Surrogate-model predictions

According to surrogate r2SCAN+rVV10, AuZn (100) (Pm-3m) on top of YNiBi (100) (F-43m) (remark: this method failed a lab check: work of separation) has a work of separation (WoS) of 2.18 J m-2.

At the surrogate r2SCAN+rVV10 level, Hf5Te4 (110) (I4/m) on top of Pd4Se (110) (P-42_1c) shows a work of separation (WoS) of 2.53 J m-2.

At the surrogate r2SCAN+rVV10 level, Pd3B (001) (Pnma) on top of bismuth ferrite (11-20) (R3c) (remark: this method failed a lab check: work of separation) shows a work of separation (WoS) of 2.04 J m-2.

According to surrogate r2SCAN+rVV10, strontium nitride bromide (0001) (R-3m) on top of tin diselenide (0001) (P-3m1) has a work of separation (WoS) of 0.15 J m-2.

At the surrogate r2SCAN+rVV10 level, P6/mmm AlB2(10-12) on Pm-3m AuZn(110) shows a work of separation (WoS) of 2.03 J m-2.

At the surrogate r2SCAN+rVV10 level, Ti5Se4 (100) (I4/m) on top of titanium trisulfide (10-1) (P2_1/m) (remark: this method failed a lab check: work of separation) shows a work of separation (WoS) of 0.76 J m-2.

According to surrogate r2SCAN+rVV10, TiAl(101) on YB6(111) (calcium hexaboride structure) (remark: this method has passed no lab check, and failed one on pairs that react) has an interfacial cleavage energy of 3.08 J m-2.

At the surrogate r2SCAN+rVV10 level, niobium disilicide (0001) (P6_222) on top of silver (110) (Fm-3m) shows a work of separation (WoS) of 2.42 J m-2.